NpY₂Cs₃S₆ (C2/m, no. 12), temperature: 300 | ML-r²SCAN+rVV10 | isotropic average of the lattice thermal conductivity tensor at 300 K without isotopic disorder (phonon Boltzmann equation, r2SCAN meta-GGA): 2.79 W/m-K